Estimates, from a fitted model

For each compound: ML-estimated polycrystalline bulk modulus [GPa]; ML-estimated thermal conductivity [W/(m K)]
Fe1.53Co0.47: 168 86
Al0.8Au6.22Cs0.1W0.88: 158 13.1
NiNaP2: 63 6.4
PtZnO3: 193 8.4
Zn0.9Cd0.1S: 75 6.6
KEuNi4As4: 51 12.3
MgNa2F4: 58 4.94
Pb0.96Pd0.04Te: 41.0 1.81
RbF3: 16.5 0.96
NiMgO2 (space group Fm-3m, cubic): 171 22.4
RbPH3O3F: 18.8 1.25
Sr0.01Ca0.99CO3: 70 1.98
Ca4O9Sb2: 131 4.53
V7Zr2: 135 12.8
Al2SrDy2Se7: 45.8 0.71
Ag2GaMn: 89 37.3